These calculated values have been blurred a little, so none is exact

- theta-Al2O3, complex of substitutional Hf on the Al sublattice and a vacancy on the O site: approximate HSE06 pair binding energy for a Fermi level at mid-gap -0.19 eV
- wurtzite AlN, Ca_Al + V_Al complex in charge state -4: approximate HSE06 (remark: The guest and the vacancy have formal charges of one sign, so they may repel, and be kept together only by the definition) migration barrier (within the (0 0 1) plane) 2.95 eV
- diamond cubic Si, nearest-neighbour pair of the Si vacancy and an empty Si lattice site: approximate HSE06 position of the +1/0 level above the VBM 0.11 eV
- wurtzite BeO, interstitial Ag atom in the 0 charge state, unpaired electrons: 1: approximate r2SCAN long-range migration barrier (within the (0 0 1) plane) 1.46 eV